Machine-learning estimates, not calculations

formula	method	remark	work of separation W$_{sep}$ [J m-2]
InAs (100) (F$\bar{4}$3m) covered by HfN (100) (Fm$\bar{3}$m)	estimated r2SCAN+rVV10	this method failed a lab check: work of separation	1.73
NbGa$_3$ (001) (I4/mmm) covered by Ir (111) (Fm$\bar{3}$m)	estimated r2SCAN+rVV10	-	4.6
ZrSi$_2$ (010) (Cmcm) covered by TiAl (110) (P4/mmm)	estimated r2SCAN+rVV10	-	3.69
NbAu$_2$ (10$\bar{1}$1) (P6/mmm) covered by Ti$_9$Se$_2$ (010) (Pbam)	estimated r2SCAN+rVV10	-	2.66
Pd (111) (Fm$\bar{3}$m) covered by RuAl (100) (Pm$\bar{3}$m)	estimated r2SCAN+rVV10	-	4.52
ThRh$_3$ (100) (Pm$\bar{3}$m) covered by WSi$_2$ (101) (I4/mmm)	estimated r2SCAN+rVV10	-	5.12
RbLaO$_2$ (10$\bar{1}$4) (R$\bar{3}$m) covered by Li (100) (Im$\bar{3}$m)	estimated r2SCAN+rVV10	this method failed a lab check: work of separation	0.51
NiCl$_2$ (0001) (R$\bar{3}$m) covered by Ni$_3$Sn$_4$ (100) (C2/m)	estimated r2SCAN+rVV10	this method failed a lab check: work of separation	0.53